Au5Sn on CdTe(001)
functional: ML-r2SCAN
specific interface energy γi: 0.3 J/m^2

FrBiF₆ [R3̄, #148]
functional: ML-r2SCAN
remark: without LO-TO splitting
ω_max(Γ): 559 cm⁻¹

WNi₇ [P4/mmm, #123]
functional: ML-r2SCAN
direction-averaged coefficient of linear thermal expansion (CLTE) at room temperature: 10 10⁻⁶/K

yttrium titanium oxide glass (Y₀.₅₈Ti₀.₄₂O₁.₇₁)
functional: ML-r²SCAN+rVV10
remark: a learned potential made the glass
energy of formation ΔEf: -3.7 eV per atom

Ru(0001)/RuB₂(210)
functional: ML-r²SCAN+rVV10
remark: this method failed a lab check
interfacial cleavage energy: 4.2 J/m^2

SnP₁₂Pt₉Pb₃ [P4/mmm, #123]
functional: ML-r²SCAN+rVV10
formation energy: -0.5 eV per atom

ScAsS₃ [P2₁/m, #11]
functional: ML-r2SCAN
effective hole mass: 0.9 mₑ

Cs₇AsTe₂ [P2/m, #10], Teᵢ defect, in the growth that favours it most
functional: ML-r²SCAN+rVV10 with HSE06 band edges
remark: further charges may be stable
formation energy (EF = Eg/2): 0.9 eV

Fm-3m CaO(100) on R-3m Bi(0001)
functional: ML-r²SCAN+rVV10
remark: this method failed a lab check
work of separation (WoS): 0.4 J/m^2

Sc9Sb5O5 [P4/n], (001) surface
functional: ML-r2SCAN
E_surf: 0.6 J/m^2

Pt(110)/monolayer GeS contact
functional: ML-r²SCAN+rVV10 with HSE06 band edges
remark: this method failed a lab check
Ec − EF at the interface: 1.0 eV

Mn₃Fe₄CoSi₄ [I4/mmm, #139]
functional: ML-r2SCAN
predicted Eg: 0.0 eV

oxygen in copper at 750 K
functional: ML-r2SCAN
segregation free energy at grain boundaries (ΔF_seg): -0.8 eV

RbLi₃PbO₄ (114) surface [P1̄, #2], from the bulk band edges
functional: ML-r2SCAN
ionisation energy: 5.3 eV

ZrGa₂ deposited on AlN(101̄0)
functional: ML-r²SCAN with HSE06 band edges
remark: this method failed a lab check
Ec − EF at the interface: 2.4 eV

gallium in tungsten at 600 K
functional: ML-r2SCAN
segregation free energy at grain boundaries (ΔF_seg): -1.0 eV